# Output of a DFT surrogate for real and hypothetical materials (not calculations)

Calculations on amorphous B31Cu8Zr61 with ML-DFT (r2SCAN) (remark: a learned potential made the glass; the modulus is about 15% above a fully relaxed glass's) yield a Young's modulus of 112 GPa.
Calculations on amorphous Hf63Al24Mo13 oxide with ML-r²SCAN+rVV10 (remark: a learned potential made the glass) yield a Young's modulus of 135 GPa.
With ML-r²SCAN+rVV10, we obtain for amorphous Si39K36B18Na7 oxide (remark: a learned potential made the glass) a Young's modulus of 31.3 GPa.
Calculations on amorphous B10Fe86Zr4 with ML-DFT (r2SCAN) (remark: a learned potential made the glass; the modulus is about 15% above a fully relaxed glass's) yield a Young's modulus of 148 GPa.
With ML-r²SCAN+rVV10, we obtain for amorphous In10Lu6Se26Te58 (remark: a learned potential made the glass) a Young's modulus of 22.6 GPa.
With ML-DFT (r2SCAN), we obtain for amorphous Cu71N9Ti20 (remark: a learned potential made the glass; the modulus is about 15% above a fully relaxed glass's) a Young's modulus of 102 GPa.
With ML-r²SCAN+rVV10, we obtain for amorphous B-K-Si-Al-O (cation ratio B:K:Si:Al = 66:14:13:7) (remark: a learned potential made the glass) a Young's modulus of 31.6 GPa.
Calculations on amorphous W73Mo27 with ML-DFT (r2SCAN) (remark: a learned potential made the glass; the modulus is about 15% above a fully relaxed glass's) yield a Young's modulus of 217 GPa.